According to ML-r²SCAN, Y2NiCu3 [Pmm2] has a lowest plasmon of 12.2 eV.
According to ML-r²SCAN, LaZnInAu4 [P-31m] has an interband ε2 (5 eV) of 5.50.
According to ML-r2SCAN+rVV10, tetragonal AgGe2Br5 [I4/mcm, no. 140] has an elastic constant (C13) of 11 GPa.
At the ML-r2SCAN+rVV10 level, P4/nmm PrSF(001) on F-43m BAs(111)B shows an interface dipole of -0.77 eV.
At the ML-r²SCAN level, Ca3SnIn12 [P4/mmm] shows a resistivity times mean free path along best axis of 13.6 ×10⁻¹⁶ Ω m².
According to ML-r²SCAN, monoclinic Sr6Ag2S [P2_1/c, no. 14] has a lowest plasmon of 6.9 eV.
According to ML-r²SCAN, tetragonal Si5V2 [I4/mmm, no. 139] has a cohesive energy with spin-orbit coupling of 4.77 eV/atom.
According to ML-r²SCAN, monoclinic Ca4V3Si [C2/m, no. 12] has a formation energy with spin-orbit coupling of 0.00 eV/atom.